Surrogate-model predictions

Task: estimate the ML-DFT-HSE06 result for the Ge_In–W_Ga complex in indium gallium zinc oxide [P2/m, no. 10] (an ordered alloy).
Answer: E_b for Ge_In• + W_Ga•• ⇌ (Ge_In–W_Ga)••• (energy released on pairing) -0.52 eV

Q: What does ML-DFT-HSE06 give for Sc on Hf's site next to interstitial Co in HfO2 [Pca21] (remark: shallow levels aren't counted)?
A: The (3-/2-) defect level below the bottom of the conduction band is 0.11 eV.

Q: What does ML-estimated DFT-HSE06 give for the Va_C–Coᵢ complex in diamond (carbon)?
A: The E_b for neutral defects (energy released on pairing) is 7.16 eV.

Task: estimate the estimated DFT-HSE06 result for the As_O–Zn_Ga complex in monoclinic gallium sesquioxide.
Answer: E_b for As_O••••• + Zn_Ga• ⇌ (As_O–Zn_Ga)•••••• (energy released on pairing) 3.12 eV